Surrogate-model predictions

When diffusing Mo interstitials in the +2 charge state in ZrO2 (tetragonal) is calculated with surrogate HSE06, the rate-limiting migration barrier is 2.19 eV.
When the Y interstitial, q = +3 in BeO (P63mc) (wurtzite) is calculated with ML-r2SCAN, the migration enthalpy is 2.03 eV.
When mobile interstitial H in charge state +1 in SiO2 (P3221) (α-quartz) is calculated with ML-r2SCAN, the hopping barrier for long-range diffusion is 0.43 eV.
When interstitially diffusing Mo carrying total charge +3 in bixbyite Sc2O3 is calculated with ML-estimated r2SCAN, the migration enthalpy is 2.34 eV.